Machine-learning estimates for materials that may not exist:

formula  space group  theory  remark  result
monoclinic HfSmS2N(010) slab  #7  an ML model of the study of adsorption in HSE06+D4 (starting from r²SCAN's structures)  -  HSE06-D4 adsorption energy of CO -0.9 eV
amorphous SiO2/HfO2 interface with 10.9×10¹⁴ boron atoms per cm² added as an oxide layer  -  ML-r2SCAN  a learned potential made the glass; this method failed a lab check; the HfO2 is largely crystalline  ΔVt -0.14 V